Machine-learning estimates, not calculations

ZnSe(110) with a BaTe2(112) overlayer; surrogate r2SCAN+rVV10; work of separation 0.54 J/m²